Estimates for ideal, clean interfaces

formula & theory & remark & work of separation W$_{sep}$ [J/m^2] \\
\hline
cubic Rb$_2$Te (110)/double perovskite Ca$_3$WO$_6$ (001) & ML-estimated r2SCAN+rVV10 & - & 0.5 \\
fcc Pt (111)/orthorhombic CrB (010) & ML-estimated r2SCAN+rVV10 & - & 4.9 \\
tetragonal AlInP$_2$ (001) [zincblende (100)]/tetragonal ZnCN$_2$ (100) & ML-estimated r2SCAN+rVV10 & - & 0.7 \\
Fm-3m DyH2(110) on Cmcm TaB(001) & ML-estimated r2SCAN+rVV10 & - & 2.6 \\
bcc Na (110)/hexagonal MoC (10$\bar{1}$0) & ML-estimated r2SCAN+rVV10 & - & 1.8 \\
film of rhombohedral RbLaS2(0001) on tetragonal MgH2(110) & ML-estimated r2SCAN+rVV10 & - & 0.2 \\
orthorhombic Ru$_2$Si (100)/orthorhombic PdSi (101) & ML-estimated r2SCAN+rVV10 & - & 3.9 \\
cubic LaZn (110)/cubic Pd$_{16}$S$_7$ (110) & ML-estimated r2SCAN+rVV10 & - & 3.4 \\
rhombohedral Sr$_2$NI (0001)/tetragonal Ag$_2$BaGeS$_4$ (100) & ML-estimated r2SCAN+rVV10 & - & 0.6 \\
Pnma MoO3(100) on F-43m CuCl(110) & ML-estimated r2SCAN+rVV10 & - & 0.5 \\
I41/amd Sn(110) on P63/mmc Be(0001) & ML-estimated r2SCAN+rVV10 & - & 1.4 \\
Ta (110) in contact with MgSiN$_2$ (100) (β-NaFeO2 structure) & ML-estimated r2SCAN+rVV10 & this method failed its lab check & 2.7 \\
L12 HfIr$_3$ (111)/hexagonal Ti$_3$Se$_4$ (10$\bar{1}$0) & ML-estimated r2SCAN+rVV10 & - & 2.5 \\
P63/mmc K3Bi(0001) on P63/mmc K3Sb(0001) & ML-estimated r2SCAN+rVV10 & - & 0.5 \\
rhombohedral Ni$_3$S$_2$ (10$\bar{1}$1)/marcasite-type NiSb$_2$ (101) & ML-estimated r2SCAN+rVV10 & - & 1 \\
bcc V (100)/cubic Mg$_2$Sn (111) & ML-estimated r2SCAN+rVV10 & this method failed a lab check: work of separation & 1.8 \\